# Machine-learning estimates (not simulated directly)

Task: estimate the ML model of a dielectric-dependent hybrid + SOC result for a β-Ga₀.₅Al₁.₅O₃/β-Ga₀.₇₅Al₁.₂₅O₃ heterostructure, (2̄01) orientation, at the in-plane lattice constant of β-Al₀.₂₅Ga₁.₇₅O₃ (remark: this method failed a lab check).
Answer: electron barrier from the first layer into the second -0.19 eV

Q: What does an ML model of a dielectric-dependent hybrid + SOC give for BaTiO3/K0.5Na0.5NbO3 on Sr0.5Pb0.5Zr0.25Sn0.75O3(001) (remark: this method failed a lab check)?
A: The electron barrier from the first layer into the second is -0.34 eV.

Task: estimate the ML model of a dielectric-dependent hybrid + SOC result for an AgTaO₃/PbSnO₃ heterostructure, (001) orientation, at the in-plane lattice constant of LSAT (remark: this method failed a lab check).
Answer: electron barrier from the first layer into the second -0.05 eV

Q: What does an ML model of a dielectric-dependent hybrid + SOC give for Sr0.5Pb0.5SnO3/CaHfO3 on KTaO3(001) (remark: this method failed a lab check)?
A: The electron barrier from the first layer into the second is 2.42 eV.

Q: What does an ML model of a dielectric-dependent hybrid + SOC give for a LaY₀.₇₅Al₀.₂₅O₃/PbSnO₃ heterostructure, (001) orientation, at the in-plane lattice constant of BaSnO₃ (remark: this method failed a lab check)?
A: The electron barrier from the first layer into the second is -3.08 eV.

Q: What does an ML model of a dielectric-dependent hybrid + SOC give for a Sr₀.₅Pb₀.₅Ti₀.₂₅Ge₀.₇₅O₃/PbTiO₃ heterostructure, (001) orientation, at the in-plane lattice constant of SrHf₀.₂₅Ti₀.₇₅O₃ (remark: this method failed a lab check)?
A: The electron barrier from the first layer into the second is -0.34 eV.

Task: estimate the ML model of a dielectric-dependent hybrid + SOC result for a LaSc₀.₂₅Al₀.₇₅O₃/Pb₀.₅Sr₀.₅HfO₃ heterostructure, (001) orientation, at the in-plane lattice constant of SrTiO₃ (remark: this method failed a lab check).
Answer: electron barrier from the first layer into the second -1.36 eV

Q: What does an ML model of a dielectric-dependent hybrid + SOC give for Ba0.5Pb0.5SnO3/LaLu0.75Y0.25O3 on Ba0.5Pb0.5SnO3(001) (remark: this method failed a lab check)?
A: The electron barrier from the first layer into the second is 3.88 eV.

Task: estimate the ML model of a dielectric-dependent hybrid + SOC result for a Bi₀.₅Y₀.₅ScO₃/Ba₀.₅Sr₀.₅Sn₀.₇₅Ge₀.₂₅O₃ heterostructure, (001) orientation, at the in-plane lattice constant of KTaO₃ (remark: this method failed a lab check).
Answer: electron barrier from the first layer into the second -2.30 eV

Q: What does an ML model of a dielectric-dependent hybrid + SOC give for a BaTiO₃/Ag₀.₅K₀.₅SbO₃ heterostructure, (001) orientation, at the in-plane lattice constant of LaGa₀.₅Sc₀.₅O₃ (remark: this method failed a lab check)?
A: The electron barrier from the first layer into the second is -1.80 eV.

Task: estimate the ML model of a dielectric-dependent hybrid + SOC result for a β-Al₀.₅In₀.₂₅Ga₁.₂₅O₃/β-In₀.₅Al₀.₅GaO₃ heterostructure, (010) orientation, at the in-plane lattice constant of β-AlIn₀.₂₅Ga₀.₇₅O₃ (remark: this method failed a lab check).
Answer: electron barrier from the first layer into the second -0.35 eV

Q: What does an ML model of a dielectric-dependent hybrid + SOC give for an AgSbO₃/CaSnO₃ heterostructure, (001) orientation, at the in-plane lattice constant of NdGaO₃ (remark: this method failed a lab check)?
A: The electron barrier from the first layer into the second is 2.85 eV.